Surrogate-model predictions

1. bulk 2H-WS2, complex of fluorine replacing a sulfur atom and a Ga_W substitution: estimated HSE06 energy lowering upon pairing, F_S(+1) + Ga_W(-1) → F_S–Ga_W(0) 1.31 eV
2. C (Fd-3m), substitutional aluminum on the carbon sublattice next to gallium substituting for carbon: estimated HSE06 binding energy with pair and constituents neutral 2.89 eV